Estimates, from a fitted model

# ML-estimated band gap energy [eV]; ML-estimated modulus of compression [gigapascals]
Al0.07In0.93Sb is 0.34, 47.4
La3Ta6InO21 is 4.0, 162
HfS1.69Se0.31 is 1.7, 39.4
Mn(BiS2)2 is 0.8, 36.6
Cu2HgSnOSe3 is 0.75, 63
MnCeI4 is 2.9, 17.4
SrFClO2 is 5.0, 37.8
Ba2BeSe3 is 3.1, 43.7
RbLaSe0.25S1.75 is 3.5, 38.9
Ge0.94O0.06 is 0.65, 68
LaPMgO is 2.1, 82
Na0.05K0.95Fe2BiO5 is 1.9, 90
SnBr5 is 2.8, 7.4
NaAsS1.95Ir0.05 is 2.0, 21.2
KErZnTe3 is 1.8, 23.6
AgCd1.6Hg0.4InSe4 is 1.0, 47.5
SrFeBrO2 is 2.1, 57
AgBi0.97Sn0.03O2 is 2.4, 59
Ag2Er2SiSe6 is 2.0, 57
Ca2Pd4O9F2 is 1.5, 118
Br6HoLiRb2 is 5.6, 17.1
Rb2HfCl6 is 5.3, 14.6
Cu1.536Ca0.384O0.9N0.18 is 1.9, 89
MnFe3FO5 is 1.9, 160
CdGe0.99Si0.01P2 is 1.8, 79
Zn2Ge is 0.71, 71
Sm0.8Tb0.2PS4 is 2.9, 42.7
Tl3.75Ag0.25Te3 is 0.46, 24.1
MnH0.32Se0.0432S2.1168 is 1.6, 40.9
NaCo3P4H8NO16 is 3.8, 54
AsBAu is 1.0, 106
InHg4AsBr5 is 2.2, 22.0